Surrogate-model predictions

Crystal & Space group & Case & Functional & Remark & Result \\
\hline
monoclinic Ga2O3 & - & vacancy–Ga complex (V_O–Ga_i) & ML-estimated hybrid DFT (HSE06) & - & binding energy (positive if they attract) (v_O(+2) + Ga_i(+3) → v_O–Ga_i(+5)) -1.46 eV \\
4H-SiC & - & Nb–vacancy complex (Nb_C–V_Si) & ML-estimated hybrid DFT (HSE06) & shallow levels aren't counted & transition level above valence band (0/-1) 1.67 eV \\
monoclinic HfO2 & P21/c, #14 & Lu–Mn complex (Lu_Hf–Mn_i) & surrogate hybrid DFT (HSE06) & - & binding energy (positive if they attract) (Lu_Hf(-1) + Mn_i(+1) → Lu_Hf–Mn_i(0)) 0.44 eV \\
tetragonal SrTiO3 & - & Mo–vacancy complex (Mo_Sr–V_Ti) & ML-estimated hybrid DFT (HSE06) & shallow levels aren't counted & transition level above valence band (+3/0) 0.94 eV \\
m-ZrO2 & - & Hf–W complex (Hf_Zr–W_Zr) & ML-hybrid DFT (HSE06) & shallow levels aren't counted & transition level above valence band (0/-1) 4.83 eV \\
diamond cubic Si & Fd-3m, #227 & As–Be complex (As_Si–Be_Si) & estimated hybrid DFT (HSE06) & - & binding energy (positive if they attract) (between neutral defects) 2.27 eV \\
C & Fd-3m, #227 & F–Li complex (F_C–Li_i) & estimated hybrid DFT (HSE06) & shallow levels aren't counted & transition level above valence band (0/-1) 3.26 eV \\
α-quartz SiO2 & - & Ag–Hf complex (Ag_Si–Hf_Si) & ML-hybrid DFT (HSE06) & - & binding energy (positive if they attract) (Fermi level at the valence band's top) 0.71 eV \\
ceria (CeO2) & Fm-3m & Al on Ce's site next to interstitial Na & estimated hybrid DFT (HSE06) & - & binding energy (positive if they attract) (between neutral defects) 3.41 eV \\
CaF2 & Fm-3m, #225 & Cl–P complex (Cl_F–P_F) & estimated hybrid DFT (HSE06) & shallow levels aren't counted & transition level above valence band (+6/+4) 2.08 eV \\
zircon-type HfSiO4 & - & Ag–F complex (Ag_Hf–F_O) & surrogate hybrid DFT (HSE06) & shallow levels aren't counted & transition level above valence band (0/-1) 1.31 eV \\
rutile GeO2 & - & Cl–Cr complex (Cl_O–Cr_i) & ML-hybrid DFT (HSE06) & - & binding energy (positive if they attract) (Cl_O(+1) + Cr_i(+3) → Cl_O–Cr_i(+4)) -1.21 eV \\